Values estimated by a neural network for real and hypothetical materials

We ran ML-r2SCAN meta-GGA on a-Cu0.7W0.3 (remark: a learned potential made the glass) and found that its mean coordination is 12.4. When a-B25Co67Si8 is calculated with ML-r2SCAN meta-GGA (remark: a learned potential made the glass), the mean coordination is 11.9. When amorphous Si54C35H11 at 2.130 g/cm³ is calculated with ML-r2SCAN+rVV10 (remark: a learned potential made the glass; the potential biases the coordination), the mean coordination is 3.8. We ran ML-r2SCAN meta-GGA on non-crystalline Ni46Si54 (remark: a learned potential made the glass) and found that its mean coordination is 10.0.